According to ML-r2SCAN, Ba2Co2AlC [Immm] has a formation energy from the elements of -0.03 eV/atom.

According to ML-r2SCAN+U, CdZn8Cu3(PO4)8 [P-1] has a formation energy from the elements of -2.10 eV/atom.

According to ML-r2SCAN, Ca3Ni2Pd6Tl [R-3m] has a formation energy from the elements of -0.48 eV/atom.

At the ML-r2SCAN level, LaVFeO5 [Pbca] shows a formation energy from the elements of -2.74 eV/atom.